{"formula": "ordered Zr₀.₈Ti₁.₂BeO₅(1 0 2̄)", "sg": "#1", "xc": "ML-r²SCAN", "γ_surf [J m⁻²]": 1.2}